Compound	Space group	Functional	Bulk modulus [GPa]
C14H9AuN6As	No. 2	ML-r2SCAN+rVV10	13
germanium tetrachloride	No. 14	ML-r2SCAN+rVV10	9
Lu4In2Fe5B4Mo5	P4/mbm	ML-DFT (r2SCAN)	144
ordered LaAs0.5P0.5	No. 166	ML-DFT (r2SCAN)	73